Estimated by a model fitted to DFT

With ML-HSE06, we obtain for C replacing a Mg atom next to Te in place of one O atom in rock-salt MgO a binding energy (positive if they attract) (C_Mg(+2) + Te_O(+2) → C_Mg–Te_O(+4)) of 1.09 eV. With ML-HSE06, we obtain for one Cl atom in place of a host C atom and substitutional B on the C site on neighbouring sites in C (Fd-3m) a binding energy (positive if they attract) (B_C(-1) + Cl_C(0) → B_C–Cl_C(-1)) of 1.14 eV. Calculations on substitutional Ti on the Si site adjacent to In substituting for Si in 4H-SiC with ML-predicted HSE06 (remark: shallow levels aren't counted) yield a transition level above valence band (0/-1) of 0.33 eV. With ML-HSE06, we obtain for S substituting for O paired with one Hf atom in place of a host Ge atom at nearest-neighbour distance in α-quartz GeO2 a complex binding energy for total charge +2 of 0.6 eV. Calculations on substitutional phosphorus on the oxygen sublattice beside a carbon atom occupying a silicon site in quartz (SiO2) (P3221) with ML-estimated HSE06 (remark: shallow levels aren't counted) yield a transition level for +2/+1 relative to the VBM of 1.45 eV. With surrogate HSE06, we obtain for Sc at a site normally held by Ga adjacent to a vacancy left by a missing Ga atom in beta-Ga2O3 a binding energy for Sc_Ga(0) + v_Ga(-1) → Sc_Ga–v_Ga(-1) of 0.07 eV. With surrogate HSE06, we obtain for the Ti-on-Zr substitution adjacent to one W atom in place of a host Zr atom in baddeleyite (ZrO2) (remark: shallow levels aren't counted) a +3/+2 level relative to the VBM of 0.1 eV. With ML-estimated HSE06, we obtain for a nearest-neighbor pair of interstitial Ga and a La_Ga substitution in wurtzite GaN a binding energy (positive if they attract) (La_Ga(0) + Ga_i(+1) → La_Ga–Ga_i(+1)) of 0.46 eV. With estimated HSE06, we obtain for a nearest-neighbor pair of an O atom occupying an Al site and a Be_Al substitution in α-Al2O3 (remark: shallow levels aren't counted) a ε(0/-1) − E_V of 3.63 eV. With estimated HSE06, we obtain for P at a Sb site next to interstitial Cl in zinc-blende GaSb a pair binding energy (P_Sb(0) + Cl_i(+1) → P_Sb–Cl_i(+1)) of 0.45 eV. With surrogate HSE06, we obtain for a vacant nitrogen site beside manganese substituting for aluminum in wurtzite AlN (P63mc) a binding energy (positive if they attract) (Mn_Al(+1) + v_N(+2) → Mn_Al–v_N(+3)) of 0.35 eV. Calculations on a cadmium atom occupying a boron site beside beryllium replacing a boron atom in bulk hexagonal BN with ML-predicted HSE06 yield a neutral-state association energy of 1.47 eV. Calculations on Nb on In's site next to a vacancy of O in crystalline InGaZnO4, with Ga and Zn ordered in rows with estimated HSE06 (remark: shallow levels aren't counted) yield a (+4/+2) level measured from the valence band maximum of 2.15 eV. Calculations on Nb at a Hf site next to an extra, interstitial C atom in monoclinic HfO2 with ML-HSE06 yield a binding energy (positive if they attract) (Nb_Hf(+1) + C_i(+2) → Nb_Hf–C_i(+3)) of 0.06 eV. With ML-predicted HSE06, we obtain for molybdenum on the scandium site beside a Cu_Sc substitution in bixbyite Sc2O3 a stabilization energy of the pair in Cu_Sc(-2) + Mo_Sc(-1) → Cu_Sc–Mo_Sc(-3) of 0.01 eV. With surrogate HSE06, we obtain for a complex of the Cr_i defect and substitutional Zn on the Sn site at nearest-neighbour separation in alpha-SnO a complex binding energy, Zn_Sn(-1) + Cr_i(+2) → Zn_Sn–Cr_i(+1) of 1.94 eV. Calculations on the interstitial Pd atom with charge 0 in ZnTe (zinc-blende) with surrogate r2SCAN yield an activation energy for migration of 0.34 eV. With ML-HSE06, we obtain for the Cr interstitial and a single Sc atom replacing W on neighbouring sites in 2H-WSe2 a binding energy (positive if they attract) (Sc_W(-2) + Cr_i(+1) → Sc_W–Cr_i(-1)) of 1.47 eV. Calculations on vanadium interstitial migration in β-silicon nitride (P63/m) (triply positive) with ML-predicted r²SCAN yield a migration barrier of 0.69 eV. Calculations on interstitial Cr next to interstitial Li in diamond-cubic Ge (Fd-3m) with ML-predicted HSE06 yield a binding energy of the complex formed via Cr_i(0) + Li_i(+1) → Cr_i–Li_i(+1) of 0.41 eV. With ML-predicted HSE06, we obtain for the Ag_Ti-Cu_i complex in rutile (TiO2) (remark: shallow levels aren't counted) a E(+1/0) − E_VBM of 0.95 eV. With ML-estimated r2SCAN, we obtain for vacancy-mediated C diffusion in GaAs (F-43m) (zinc-blende, on Ga's site, paired with a vacancy of Ga, charge -2) a migration barrier of 2.89 eV. With estimated r2SCAN, we obtain for Li(B) diffusing via V(B), q = -3 in BAs (zinc-blende) a diffusion barrier of 3.56 eV. With ML-estimated HSE06, we obtain for the Cu_i defect adjacent to one Na atom in an interstitial position in diamond cubic Si a binding energy (positive if they attract) (Cu_i(0) + Na_i(+1) → Cu_i–Na_i(+1)) of 0.18 eV. Calculations on the Ga monovacancy immediately neighbouring Mg substituting for Ga in zinc-blende GaP with surrogate HSE06 (remark: shallow levels aren't counted) yield a -3/-4 ionization level above the VBM of 1.67 eV. With estimated HSE06, we obtain for the Ga_O-V_O complex in wurtzite BeO (remark: shallow levels aren't counted) a ε(0/-1) − E_V of 5.02 eV. With ML-HSE06, we obtain for an I_S substitution beside Hf substituting for Zn in zinc-blende ZnS a binding energy in the neutral charge state of 0.67 eV. With ML-predicted r2SCAN, we obtain for Ti migration by the interstitial mechanism in Si2N2O (Cmc21) (orthorhombic, charge +3) a migration barrier of 1 eV. With ML-estimated HSE06, we obtain for an Y atom occupying a Zr site paired with interstitial Fe in Hf0.5Zr0.5O2 in hafnia's polar orthorhombic form, with Hf and Zr in alternate (001) planes (remark: shallow levels aren't counted) a ε(+2/+1) − E_V of 2.02 eV. With ML-estimated HSE06, we obtain for a complex of an I atom occupying a Te site and In on the Cd site in zinc-blende CdTe (remark: shallow levels aren't counted) a transition level above valence band (+2/0) of 1.37 eV. With ML-HSE06, we obtain for Cr(i) in the +3 charge state in LaAlO3 (rhombohedral) a rate-limiting migration barrier of 2.2 eV.